Estimated by a model fitted to DFT

Crystal, Symmetry, Case, Theory, Remark, Result
4H-SiC, -, diffusing Ti interstitials in charge state 0, ML-predicted r2SCAN, -, migration barrier 2.47 eV
monoclinic HfO2, -, silver at a hafnium site next to a missing oxygen atom, ML-predicted HSE06, -, pair binding energy for a Fermi level at the conduction band's bottom 0.94 eV
silicon, -, C on Si's site next to O on Si's site, ML-estimated HSE06, shallow levels aren't counted, transition level for +1/0 relative to the VBM 0.44 eV
bixbyite Y2O3, -, substitutional Cu on the Y site directly beside Ge substituting for Y, estimated HSE06, -, neutral complex dissociation energy 3.69 eV
CaF2, Fm-3m, nearest-neighbour pair of the Li-on-Ca substitution and the Be_Ca substitutional defect, ML-predicted HSE06, shallow levels aren't counted, CBM-referenced depth of ε(0/-1) 7.63 eV
β-Ga2O3, -, Na_Ga-Sn_Ga complex, ML-predicted HSE06, -, neutral complex dissociation energy 3.57 eV
SiO2, -, "Sb in interstitial configuration with charge +5, α-quartz", estimated r2SCAN, -, long-range migration barrier 1.6 eV
wurtzite GaN, -, Se at a N site beside a Re_Ga substitution, surrogate HSE06, -, E_B (neutral) 1.22 eV
zinc-blende SiGe, -, "substitutional C on the Si site immediately neighbouring N substituting for Ge, an ordered alloy", estimated HSE06, shallow levels aren't counted, ε(0/-1) referenced to the valence band edge 0.65 eV
wurtzite AlN, -, As at a N site next to Mn replacing an Al atom, ML-predicted HSE06, -, binding energy with pair and constituents neutral 1.03 eV
HfZrO4, Pc, "Ti occupying one Zr site and one F atom in place of a host O atom on neighbouring sites, an ordered alloy", ML-predicted HSE06, shallow levels aren't counted, energy of the 0/-1 transition below the conduction band bottom 0.69 eV
monoclinic ZrO2, P21/c, W on Zr's site next to interstitial C, estimated HSE06, -, binding energy for E_F pinned at the conduction band's bottom 0.71 eV
zinc-blende GaAs, -, Hf substituting for Ga with the Na_Ga substitutional defect as its nearest neighbour, ML-predicted HSE06, -, binding energy of the pair in charge state -1 0.62 eV
zinc-blende BAs, -, 0 state of the Be interstitial, estimated r2SCAN, -, energy barrier for diffusion (excluding formation) 1.07 eV
ZrSiO4, I41/amd, "vacancy-mediated chlorine diffusion, zircon-type, on O's site, paired with a vacancy of O, charge +1", ML-estimated r2SCAN, -, hopping barrier for long-range diffusion 4.07 eV
ZnS, -, "diffusing Ta interstitials in the +4 charge state, zinc-blende", surrogate HSE06, -, activation energy for migration 1.54 eV
"crystalline InGaZnO4, with Ga and Zn ordered in rows", -, substitutional In on the Ga site and a vacancy on the O sublattice side by side, estimated HSE06, -, binding energy (positive if they attract) (In_Ga(0) + v_O(0) → In_Ga–v_O(0)) 0.22 eV
rhombohedral perovskite LaAlO3, -, substitutional C on the La sublattice beside As in place of one Al atom, estimated HSE06, shallow levels aren't counted, transition level above valence band (+1/-1) 3.44 eV
bixbyite Sc2O3, -, Fe atom occupying a Sc site paired with an O interstitial, ML-predicted HSE06, shallow levels aren't counted, 0/-2 thermodynamic level below the CBM 3.38 eV
α-Al2O3, R-3c, single P atom replacing Al and a single Ca atom replacing Al side by side, ML-estimated HSE06, shallow levels aren't counted, +3/+2 thermodynamic level below the CBM 8.05 eV
rutile SnO2, -, F on O's site next to Si on Sn's site, estimated HSE06, -, binding energy (Fermi level at the valence band's top) 0.06 eV
diamond, -, complex of aluminum substituting for carbon and a chromium atom at an interstitial site, ML-predicted HSE06, shallow levels aren't counted, 0/-1 level relative to the VBM 4.77 eV
tetragonal SrTiO3, -, C on Ti's site next to interstitial Ni, ML-predicted HSE06, shallow levels aren't counted, ε(+1/0) referenced to the valence band edge 2.86 eV